Approximate values: calculated results with some random noise added.

With exchange and correlation described by approximate r2SCAN, the vacancy formation energy (VFE) for In migration by the vacancy mechanism in Ni (Fm-3m, fcc, on Ni's site, paired with a vacancy of Ni) is 1.55 eV.
The short answer is that the approximate r2SCAN vacancy formation energy (VFE) for the In–vacancy pair moving on the Rh sublattice in fcc Rh is 2.11 eV.
Next is the Cr–vacancy pair moving on the Cu sublattice in fcc Cu, where approximate r2SCAN puts the vacancy formation energy (VFE) at about 0.99 eV.
Applied to the Zn–vacancy pair moving on the Al sublattice in fcc Al, approximate r2SCAN gives the vacancy formation energy (VFE) as 0.64 eV.
If approximate r2SCAN is used for Ge migration by the vacancy mechanism in Ir (Fm-3m, fcc, on Ir's site, paired with a vacancy of Ir), the resulting vacancy formation energy (VFE) is about 1.79 eV.
Based on approximate r2SCAN, the vacancy formation energy (VFE) for Mg migration by the vacancy mechanism in Al (Fm-3m, fcc, on Al's site, paired with a vacancy of Al) is estimated at 0.7 eV.
Within the approximate r2SCAN approximation, the vacancy formation energy (VFE) for the Co–vacancy pair moving on the Ti sublattice in hcp Ti (remark: The search reached its limit of time before it had tried every likely hop, so a lower path is likelier than usual) takes the value 1.73 eV.
What does approximate r2SCAN give for the vacancy formation energy (VFE) of the Al–vacancy pair moving on the Ru sublattice in hcp Ru? about 3.0 eV.
The vacancy formation energy (VFE) for the Zn–vacancy pair moving on the Au sublattice in fcc Au, according to approximate r2SCAN, is 0.59 eV.
At the approximate r2SCAN level, the vacancy formation energy (VFE) for Ga migration by the vacancy mechanism in Mo (Im-3m, bcc, on Mo's site, paired with a vacancy of Mo) is 3.06 eV.
In the case of the Al–vacancy pair moving on the Nb sublattice in bcc Nb, the vacancy formation energy (VFE) from approximate r2SCAN is about 2.7 eV.
The value we adopt for the approximate r2SCAN vacancy formation energy (VFE) of Co migration by the vacancy mechanism in Au (Fm-3m, fcc, on Au's site, paired with a vacancy of Au) is about 0.49 eV.
Density functional theory with approximate r2SCAN puts the vacancy formation energy (VFE) for the Ge–vacancy pair moving on the Ru sublattice in hcp Ru at 3.08 eV.
The approximate r2SCAN result for the vacancy formation energy (VFE) of Nb migration by the vacancy mechanism in Ti (P63/mmc, hcp, on Ti's site, paired with a vacancy of Ti) is about 2.3 eV.
For Mn migration by the vacancy mechanism in Ta (Im-3m, bcc, on Ta's site, paired with a vacancy of Ta), the vacancy formation energy (VFE) at the approximate r2SCAN level of theory is about 2.83 eV.
Property: vacancy formation energy (VFE); system: Zr migration by the vacancy mechanism in Cu (Fm-3m, fcc, on Cu's site, paired with a vacancy of Cu); approximate r2SCAN value: about 1.65 eV.
If approximate r2SCAN is used for the Nb–vacancy pair moving on the Ag sublattice in fcc Ag, the resulting vacancy formation energy (VFE) is about 0.6 eV.
